# Output of a DFT surrogate (not calculations)

NdYBr3 (space group C2/m) was studied in ML-r²SCAN+rVV10, where its formation energy equals -1.8 eV atom⁻¹.
Ni3Ge on β-Ga2O3(100) was studied in ML-DFT (r2SCAN), where its specific interfacial energy equals 1.9 J/m^2.
The (01-12) surface of VWCu (space group P3m1) was studied in ML-DFT (r2SCAN), where its surface formation energy equals 2.8 J/m^2.
Within ML-r²SCAN+rVV10, quasi-harmonic to first order, the Ca-Pd-Sn-Bi compound Ca3PdSn3Bi2 (space group #189) is found to have a r2SCAN-calculated average linear thermal expansivity at T = 300 K of 19 ×10⁻⁶ K⁻¹.
Within ML-hybrid DFT (HSE06), La2Be2O5 (lanthanum beryllium oxide) (space group #15) is found to have a formation energy of -3.2 eV atom⁻¹.
Within ML-r²SCAN+rVV10 with HSE06 band edges, a film of Fm-3m Xe(110) on P21/c Ba2Bi2O5(100) is found to have a valence band step from Ba2Bi2O5 to Xe of -2.7 eV.
Within ML-r²SCANh, Tutton salt Rb2Mg(SO4)2·6H2O (remark: without LO-TO splitting) is found to have a highest phonon wavenumber at q = 0 (without LO–TO splitting) of 3638 cm⁻¹.
Within ML-r²SCAN+rVV10, Pbcm TlF(001)/I41/amd BaCu2O2(100) (remark: this method failed a lab check) is found to have a work per unit area to separate the interface into two free surfaces of 0.7 J/m^2.
amorphous Si0.58C0.42 (2.342 g/cc) was studied in ML-r²SCAN+rVV10 (remark: a learned potential made the glass), where its modulus of elasticity in tension equals 168 GPa.
Within ML-DFT (r2SCAN), the (010) surface of BaGa2GeTe5 (space group Pc) is found to have an ionization potential of 5.1 eV.
the AlSb0.625P0.375/Al0.1875Ga0.8125As0.8125P0.1875 heterojunction on a (001) AlP substrate was studied in ML-HSE06 with spin–orbit coupling (remark: this method failed a lab check), where its valence band step from Al0.1875Ga0.8125As0.8125P0.1875 to AlP0.375Sb0.625 equals 0.5 eV.
Within ML-DFT (r2SCAN), amorphous Fe54B30Si16 (remark: a learned potential made the glass) is found to have a dens. of 6.5 g cm⁻³.
PtSc6Se5 (platinum scandium selenide) (space group #12) was studied in ML-optB88-vdW, where its formation energy equals -1.7 eV atom⁻¹.
Within an ML model of a dielectric-dependent hybrid with spin–orbit coupling, the β-Ga1.75Al0.25O3/β-Al0.5Sc0.25Ga1.25Cl3 heterojunction on a (001) β-Al0.75Ga1.25O3 substrate (remark: this method failed a lab check) is found to have a valence band step from β-Al0.5Sc0.25Ga1.25Cl3 to β-Al0.25Ga1.75O3 of -0.2 eV.
Within ML-r²SCAN with HSE06 band edges, a phosphorus-on-arsenic antisite defect in AsMgPSn (space group #9) (remark: further charges may be stable) is found to have a trap level E_t − E_v (0/−1) of 1.9 eV.
Within ML-r²SCAN+rVV10, Fm-3m Rh(111)/Pbam Ca2SnO4(010) (remark: this method failed a lab check) is found to have a work per unit area to separate the interface into two free surfaces of 2.0 J/m^2.